Estimates from a network trained on simulations for possibly hypothetical materials (not simulated directly):

CaMnGe (C2, monoclinic) / ML-HSE06 / estimated bandgap energy 0.37 eV
Ba$_4$Nb$_2$O$_9$ (P-3c1, trigonal) / ML-HSE06 / estimated bandgap energy 4.98 eV
Sr$_2$Ta$_2$Nb$_2$V$_2$O$_{17}$ (Pm, monoclinic) / ML-HSE06 / estimated bandgap energy 3.53 eV
Rb$_3$Lu$_2$AlN$_4$ (P-3m1, trigonal) / ML-HSE06 / estimated bandgap energy 1.59 eV
Cd2Si3HgAs6P2 (C2/c) / ML-evGW0 / estimated bandgap energy 1.52 eV
MgMn2O8 (P-3) / ML-HSE06 / estimated bandgap energy 2.95 eV
LiNb$_2$TlSiF$_{11}$ (P-1, triclinic) / ML-HSE06 / estimated bandgap energy 2.10 eV
La3Zn2Si3 (Cmcm) / ML-HSE06 / estimated bandgap energy 0.00 eV